# Output of a DFT surrogate

Ba2Mg6Zn (space group C2/m) / ML-DFT (r2SCAN) / modulus of rigidity (G) 12.5 GPa
Br3Mo8Ni4O32V (space group C2/m) / ML-r2SCAN+U / modulus of rigidity (G) 24.5 GPa